- Cs$_{2}$MgS$_{3}$ (cesium magnesium sulfide) (Pbcm, no. 57), (1 0 1) surface: ML-DFT-r2SCAN valence band maximum below the vacuum level 3.40 eV